Estimates, from a fitted model

# ML-estimated total thermal conductivity [W m⁻¹ K⁻¹]; ML-estimated highest phonon frequency ω_max [cm⁻¹]; ML-estimated bulk modulus B [GPa]; ML-estimated enthalpy of formation from the elements [eV per atom]; ML-estimated average atomic volume [Å^3]
Ca2.73Dy1.27Bi3, 1.46 188 43.2 -1.00 31.3
YPRh, 7.6 347 138 -1.37 17.38
CrTlAl4Ba2Te10, 0.52 379 24.4 -0.88 33.0
rhombohedral SbCrO2 [R-3m, No. 166], 41.1 632 121 -1.69 13.77
SnAg2EuS4, 0.65 343 42.2 -0.89 23.4
monoclinic Lu2Na2B2SeO10 [P21/c, No. 14], 1.87 1267 102 -2.64 11.72
Ce3Sb5O12, 1.92 725 57 -2.44 16.88
Zn0.9Be0.1S, 6.2 496 81 -1.07 19.23